According to ML-HSE06, the (001) beta-SrUO4 surface (from the bulk band edges) has an ionisation energy of 6.0 eV.
At the ML-HSE06 level, the (100) Rh2 Sc1 Te2 Y1 surface in P2_1/c, no. 14 (from the bulk band edges) shows an ionisation energy of 3.8 eV.
According to ML-r2SCAN, the (11-1) Cs1 F7 Sb2 surface in C2/c, no. 15 (from the bulk band edges) has an ionisation energy of 7.1 eV.
At the ML-HSE06 level, the (100) Se2 Zn1 surface in Pa-3, no. 205 (from the bulk band edges) shows an ionisation energy of 5.3 eV.
At the ML-HSE06 level, the (100) Ga1 In1 S2 Te1 surface in Cmc2_1, no. 36 (from the bulk band edges) shows an ionisation energy of 6.2 eV.
At the ML-r2SCAN+U level, the (10-10) Ag1 Au1 O2 surface in P6_3/mmc, no. 194 (from the bulk band edges) shows an ionisation energy of 6.0 eV.
According to ML-r2SCAN+rVV10, the (10-14) surface of LuNb6Br18 in R-3 (from the bulk band edges) has an ionisation energy of 5.5 eV.
According to ML-r2SCAN+rVV10, the (010) Br1 I1 Zr1 surface in Cm, no. 8 (from the bulk band edges) has an ionisation energy of 4.1 eV.
At the ML-r2SCAN+rVV10 level, the (010) Hf1 Ra2 S4 surface in Pnma, no. 62 (from the bulk band edges) shows an ionisation energy of 6.0 eV.
According to ML-HSE06, the (112) F12 Na4 Sb1 Tl1 surface in I4_1/amd, no. 141 (from the bulk band edges) has an ionisation energy of 10.0 eV.
According to ML-HSE06, the (001) O2 Si1 surface in P2_1/c, no. 14 (from the bulk band edges) has an ionisation energy of 10.4 eV.
At the ML-r2SCAN level, the (111) Cl1 Cr1 In1 O4 surface in Cm, no. 8 (from the bulk band edges) shows an ionisation energy of 8.3 eV.